ZrCa<sub>2</sub>S<sub>4</sub> (space group I4/mmm) / ML-r²SCAN+rVV10 (remark: without LO-TO splitting) / ω<sub>max</sub>(Γ) 371 1/cm
WTaCu<sub>6</sub>Se<sub>8</sub> (space group F-43m) / ML-r²SCAN (remark: without LO-TO splitting) / ω<sub>max</sub>(Γ) 310 1/cm
PdSi<sub>4</sub>P<sub>4</sub> (space group P1) / ML-r²SCAN (remark: without LO-TO splitting) / ω<sub>max</sub>(Γ) 505 1/cm
AlGd<sub>2</sub>K<sub>2</sub>S<sub>2</sub>O<sub>6</sub>F<sub>7</sub> (space group P-1) / ML-r²SCAN (remark: without LO-TO splitting) / ω<sub>max</sub>(Γ) 1151 1/cm
GeSbS<sub>2</sub>F (space group C2/m) / ML-HSE06+D3 (remark: without LO-TO splitting) / ω<sub>max</sub>(Γ) 437 1/cm
ZnYLiP<sub>2</sub> (space group P3m1) / ML-B3LYP (remark: without LO-TO splitting) / ω<sub>max</sub>(Γ) 395 1/cm
Fe<sub>2</sub>NaLu<sub>3</sub>O<sub>8</sub> (space group P-3m1) / ML-r²SCAN+U (remark: without LO-TO splitting) / ω<sub>max</sub>(Γ) 775 1/cm
Na<sub>2</sub>Mn<sub>3</sub>P<sub>4</sub>O<sub>14</sub> (space group Amm2) / ML-r²SCAN (remark: without LO-TO splitting) / ω<sub>max</sub>(Γ) 1190 1/cm
KNiF3 (space group Pbcn) / ML-r²SCAN+U (remark: without LO-TO splitting) / ω<sub>max</sub>(Γ) 503 1/cm
SbOI3 (space group P-1) / ML-r²SCAN+rVV10 (remark: without LO-TO splitting) / ω<sub>max</sub>(Γ) 600 1/cm
TaZnNdCaO<sub>6</sub> (space group Pc) / ML-r²SCAN (remark: without LO-TO splitting) / ω<sub>max</sub>(Γ) 767 1/cm
La<sub>3</sub>IO<sub>5</sub> (space group R-3) / ML-r²SCAN (remark: without LO-TO splitting) / ω<sub>max</sub>(Γ) 573 1/cm
CuYBaSi<sub>3</sub> (space group Fmmm) / ML-r²SCAN (remark: without LO-TO splitting) / ω<sub>max</sub>(Γ) 418 1/cm
Au<sub>2</sub>AgIn<sub>3</sub>ZrLa<sub>2</sub> (space group Pm) / ML-r²SCAN (remark: without LO-TO splitting) / ω<sub>max</sub>(Γ) 173 1/cm
ordered GeZr<sub>0.4</sub>Ti<sub>0.6</sub>O<sub>3</sub> (space group Pmm2) / ML-r²SCANh (remark: without LO-TO splitting) / ω<sub>max</sub>(Γ) 825 1/cm
Sn<sub>2</sub>Co<sub>2</sub>Sr (space group I4/mmm) / ML-r²SCAN (remark: without LO-TO splitting) / ω<sub>max</sub>(Γ) 221 1/cm
BaAg2SiSe4 (space group P3121) / ML-r²SCAN+rVV10 (remark: without LO-TO splitting) / ω<sub>max</sub>(Γ) 435 1/cm
AgNb<sub>2</sub>MgBTe<sub>12</sub> (space group P2<sub>1</sub>/m) / ML-r²SCAN+rVV10 (remark: without LO-TO splitting) / ω<sub>max</sub>(Γ) 522 1/cm
ordered Ba<sub>0.5</sub>Sr<sub>0.5</sub>Al<sub>2</sub>WO<sub>6</sub> (space group C2/c) / ML-r²SCAN (remark: without LO-TO splitting) / ω<sub>max</sub>(Γ) 908 1/cm
MgZnGe2O6 (space group P1) / ML-r²SCAN (remark: without LO-TO splitting) / ω<sub>max</sub>(Γ) 789 1/cm
Bi<sub>3</sub>LiO<sub>5</sub> (space group C2/m) / ML-r²SCAN+rVV10 (remark: without LO-TO splitting) / ω<sub>max</sub>(Γ) 658 1/cm
In<sub>5</sub>Fe<sub>3</sub>CuTe<sub>11</sub>Rh<sub>3</sub> (space group C2/c) / ML-r²SCAN (remark: without LO-TO splitting) / ω<sub>max</sub>(Γ) 227 1/cm
Ag<sub>3</sub>Dy<sub>3</sub>Sb<sub>2</sub>As<sub>6</sub> (space group I-43d) / ML-r²SCAN+rVV10 (remark: without LO-TO splitting) / ω<sub>max</sub>(Γ) 215 1/cm
Fe2S2N3H3F5 (space group C2/c) / ML-r²SCAN (remark: without LO-TO splitting) / ω<sub>max</sub>(Γ) 3412 1/cm
Ca2ScTaO6 (space group P1, triclinic) / ML-HSE (remark: without LO-TO splitting) / ω<sub>max</sub>(Γ) 817 1/cm
Mn<sub>3</sub>Pb<sub>2</sub>O<sub>8</sub> (space group C2/m) / ML-r²SCANh (remark: without LO-TO splitting) / ω<sub>max</sub>(Γ) 676 1/cm
ordered InSe<sub>0.75</sub>S<sub>0.25</sub> (space group P1) / ML-r²SCAN+rVV10 (remark: without LO-TO splitting) / ω<sub>max</sub>(Γ) 286 1/cm
ScY<sub>3</sub>O<sub>6</sub> (space group R3) / ML-HSE (remark: without LO-TO splitting) / ω<sub>max</sub>(Γ) 616 1/cm
NbTiNdO<sub>6</sub> (space group Pna2<sub>1</sub>) / ML-r²SCANh (remark: without LO-TO splitting) / ω<sub>max</sub>(Γ) 864 1/cm
CaFrO<sub>2</sub> (space group C2/m) / ML-r²SCAN (remark: without LO-TO splitting) / ω<sub>max</sub>(Γ) 728 1/cm
zinc silicate (Zn<sub>2</sub>SiO<sub>4</sub>) (space group Fd-3m) / ML-r²SCAN (remark: without LO-TO splitting) / ω<sub>max</sub>(Γ) 877 1/cm
MnCu<sub>6</sub>La<sub>4</sub>S<sub>10</sub> (space group P-1) / ML-r²SCAN (remark: without LO-TO splitting) / ω<sub>max</sub>(Γ) 335 1/cm